A fitted model's guesses for known or invented materials (not first-principles results):

ML-r2SCAN run on MoGaGe (space group P63/mmc), (10-12) face finished: WF = 4.51 eV
an ML model of a dielectric-dependent hybrid + SOC run on KNb0.5Ta0.5O3–LaLu0.5Al0.5O3 heterointerface, (001) orientation, at the in-plane lattice constant of PbTiO3 (remark: this method failed a lab check) finished: valence band lineup (first layer measured from the second layer) = -0.29 eV
ML-r2SCAN run on amorphous Ge30S58Se12 (remark: a learned potential made the glass) finished: static k value = 5.98
ML-r2SCAN+rVV10 run on SSe (space group P1), (011) face finished: surface energy per unit area = 0.18 J/m²